At the ML-r2SCAN meta-GGA level, Sc2TiO5 [Amm2] shows a static dielectric constant ε0 of 18.5.
According to ML-r²SCAN, with HSE06's ε∞, CdMnTeO6 [P312] has a static dielectric constant ε0 of 11.5.